Estimated by a model fitted to DFT

Task: estimate the ML-estimated HSE06 result for Zn on Al's site next to Zr on Al's site in wurtzite AlN (space group P63mc).
Answer: binding energy (positive if they attract) (Fermi level at the valence band's top) 0.04 eV

Task: estimate the ML-estimated HSE06 result for Ga on Sn's site next to interstitial Cu in α-SnO (space group P4/nmm).
Answer: binding energy (positive if they attract) (Ga_Sn(-1) + Cu_i(+1) → Ga_Sn–Cu_i(0)) 0.51 eV

Task: estimate the estimated HSE06 result for the Be<sub>Ti</sub>–Ge<sub>Ti</sub> pair in rutile TiO<sub>2</sub> (space group P4<sub>2</sub>/mnm, No. 136).
Answer: binding energy (positive if they attract) (Be_Ti(0) + Ge_Ti(0) → Be_Ti–Ge_Ti(0)) 0.17 eV

Q: What does surrogate HSE06 give for B on Ga's site next to Si on N's site in wurtzite GaN (space group P63mc)?
A: The binding energy (positive if they attract) (B_Ga(0) + Si_N(0) → B_Ga–Si_N(0)) is 1.26 eV.

Q: What does ML-HSE06 give for the Mg<sub>Si</sub>–N<sub>C</sub> pair in 3C-SiC (space group F-43m, No. 216)?
A: The binding energy (positive if they attract) (Mg_Si(-2) + N_C(+1) → Mg_Si–N_C(-1)) is 2.03 eV.

Q: What does estimated HSE06 give for the As<sub>Sb</sub>–S<sub>Sb</sub> pair in GaSb-I?
A: The binding energy (positive if they attract) (Fermi level at the valence band's top) is 0.04 eV.

Task: estimate the estimated HSE06 result for the Li<sub>Hf</sub>–Sc<sub>Hf</sub> pair in polar orthorhombic HfO<sub>2</sub> (space group Pca2<sub>1</sub>, No. 29).
Answer: binding energy (positive if they attract) (Li_Hf(-3) + Sc_Hf(-1) → Li_Hf–Sc_Hf(-4)) -0.39 eV

Task: estimate the ML-estimated HSE06 result for the Sn<sub>Zn</sub>–Zn<sub>In</sub> pair in InGaZnO<sub>4</sub> (space group P2/m, No. 10) (atomically ordered alloy).
Answer: binding energy (positive if they attract) (Sn_Zn(+2) + Zn_In(0) → Sn_Zn–Zn_In(+2)) 0.12 eV

Q: What does ML-HSE06 give for interstitial N next to interstitial vanadium (V, which isn't a vacancy) in 2H-MoS2 (space group P63/mmc)?
A: The binding energy (positive if they attract) (N_i(0) + vanadium_i(+1) → N_i–vanadium_i(+1)) is 1.71 eV.

Task: estimate the estimated HSE06 result for the Lu<sub>Ga</sub>–Ta<sub>Ga</sub> pair in zinc-blende GaAs (space group F-43m, No. 216).
Answer: binding energy (positive if they attract) (Lu_Ga(0) + Ta_Ga(0) → Lu_Ga–Ta_Ga(0)) 0.11 eV

Task: estimate the estimated HSE06 result for the Cu<sub>Ga</sub>–In<sub>Ga</sub> pair in monoclinic Ga<sub>2</sub>O<sub>3</sub>.
Answer: binding energy (positive if they attract) (Cu_Ga(+1) + In_Ga(0) → Cu_Ga–In_Ga(+1)) 0.03 eV

Task: estimate the ML-estimated HSE06 result for the C<sub>O</sub>–Si<sub>O</sub> pair in α-quartz GeO<sub>2</sub> (space group P3<sub>1</sub>21, No. 152).
Answer: binding energy (positive if they attract) (between neutral defects) 3.02 eV

Q: What does ML-predicted HSE06 give for the Zr<sub>Si</sub>–O<sub>i</sub> pair in β-Si<sub>3</sub>N<sub>4</sub>?
A: The binding energy (positive if they attract) (between neutral defects) is 0.95 eV.

Q: What does estimated HSE06 give for the Ag<sub>Al</sub>–C<sub>Al</sub> pair in theta-Al<sub>2</sub>O<sub>3</sub>?
A: The binding energy (positive if they attract) (Fermi level at the valence band's top) is 0.49 eV.

Task: estimate the surrogate HSE06 result for the Ca<sub>Sn</sub>–Te<sub>O</sub> pair in tetragonal rutile SnO<sub>2</sub>.
Answer: binding energy (positive if they attract) (Ca_Sn(-2) + Te_O(+2) → Ca_Sn–Te_O(0)) 2.61 eV

Task: estimate the ML-predicted HSE06 result for Mg on Zn's site next to interstitial H in ZnTe (space group F-43m).
Answer: binding energy (positive if they attract) (Mg_Zn(0) + H_i(+1) → Mg_Zn–H_i(+1)) 0.17 eV

Task: estimate the surrogate HSE06 result for the Sc<sub>Zn</sub>–Fe<sub>i</sub> pair in zinc-blende ZnSe.
Answer: binding energy (positive if they attract) (Sc_Zn(+1) + Fe_i(0) → Sc_Zn–Fe_i(+1)) 0.17 eV

Q: What does ML-estimated HSE06 give for the Fe<sub>La</sub>–Sn<sub>La</sub> pair in hexagonal La<sub>2</sub>O<sub>3</sub>?
A: The binding energy (positive if they attract) (Fe_La(-1) + Sn_La(-1) → Fe_La–Sn_La(-2)) is 0.24 eV.

Q: What does ML-predicted HSE06 give for the P<sub>B</sub>–O<sub>i</sub> pair in h-BN (space group P6<sub>3</sub>/mmc, No. 194)?
A: The binding energy (positive if they attract) (P_B(0) + O_i(0) → P_B–O_i(0)) is 3.99 eV.

Task: estimate the ML-predicted HSE06 result for a substitutional germanium dopant neighboring a vanadium interstitial defect in C (space group Fd-3m, No. 227).
Answer: binding energy (positive if they attract) (Ge_C(0) + vanadium_i(-1) → Ge_C–vanadium_i(-1)) 1.24 eV

Task: estimate the surrogate HSE06 result for Nb on Zr's site next to Re on Zr's site in monoclinic ZrO2 (space group P21/c).
Answer: binding energy (positive if they attract) (Nb_Zr(+1) + Re_Zr(+2) → Nb_Zr–Re_Zr(+3)) -0.21 eV

Q: What does ML-HSE06 give for the P<sub>In</sub>–Sn<sub>In</sub> pair in bixbyite In<sub>2</sub>O<sub>3</sub> (space group Ia-3, No. 206)?
A: The binding energy (positive if they attract) (Fermi level at the conduction band's bottom) is 0.22 eV.

Task: estimate the estimated HSE06 result for the Ag<sub>Zr</sub>–Ba<sub>Zr</sub> pair in HfZrO<sub>4</sub> (space group Pc, No. 7) (atomically ordered alloy).
Answer: binding energy (positive if they attract) (Ag_Zr(0) + Ba_Zr(0) → Ag_Zr–Ba_Zr(0)) 1.19 eV

Q: What does ML-HSE06 give for the Cr<sub>i</sub>–F<sub>i</sub> pair in tetragonal SrTiO<sub>3</sub> (space group I4/mcm, No. 140)?
A: The binding energy (positive if they attract) (Fermi level at mid-gap) is 0.28 eV.

Q: What does estimated HSE06 give for the Cu<sub>Si</sub>–Li<sub>i</sub> pair in diamond cubic Si?
A: The binding energy (positive if they attract) (Cu_Si(0) + Li_i(+1) → Cu_Si–Li_i(+1)) is 0.38 eV.

Task: estimate the ML-HSE06 result for the S<sub>Ge</sub>–Cl<sub>i</sub> pair in diamond-cubic Ge.
Answer: binding energy (positive if they attract) (S_Ge(0) + Cl_i(0) → S_Ge–Cl_i(0)) 1.64 eV

Q: What does ML-estimated HSE06 give for P on Se's site next to Ti on W's site in 2H-WSe2 (space group P63/mmc)?
A: The binding energy (positive if they attract) (between neutral defects) is 0.2 eV.

Task: estimate the ML-HSE06 result for the V<sub>Si</sub>–K<sub>i</sub> pair in alpha-quartz SiO<sub>2</sub>.
Answer: binding energy (positive if they attract) (v_Si(-2) + K_i(+1) → v_Si–K_i(-1)) 4.57 eV

Q: What does surrogate HSE06 give for W on Cd's site next to interstitial C in zinc-blende CdTe (space group F-43m)?
A: The binding energy (positive if they attract) (W_Cd(+1) + C_i(0) → W_Cd–C_i(+1)) is 0.61 eV.

Q: What does estimated HSE06 give for the As<sub>Sc</sub>–Ni<sub>i</sub> pair in cubic Sc<sub>2</sub>O<sub>3</sub> (space group Ia-3, No. 206)?
A: The binding energy (positive if they attract) (As_Sc(+1) + Ni_i(+1) → As_Sc–Ni_i(+2)) is 0.84 eV.

Q: What does ML-estimated HSE06 give for the Nb<sub>Zn</sub>–O<sub>i</sub> pair in wurtzite ZnO?
A: The binding energy (positive if they attract) (Fermi level at the conduction band's bottom) is 0.57 eV.